Q: What does ML-r²SCAN give for KNaCaH2Cl2F4 (space group C2/m)?
A: The effective mass (holes) is 5.7 m_e.

Q: What does ML-r²SCAN+rVV10 give for Sc3Rh3Br14O2 (space group P-1)?
A: The effective mass (holes) is 3.8 m_e.